| Formula | Symmetry | System | Functional | Remark | ΔHf (EF = E_VBM + Eg/2) [eV] |
|---|---|---|---|---|---|
| Ti₂Sc₂SiO₉ | C2/m | Al-for-Ti substitution, Δμ at the growth limit of lowest defect ΔHf | ML-r2SCAN with HSE06 band edges | further charges may be stable | 0.5 |
| Ba₂CaB₂O₆ | C2/m | Ba on the Ca site, Δμ at the growth limit of lowest defect ΔHf | ML-r2SCAN with HSE06 band edges | further charges may be stable | 1.2 |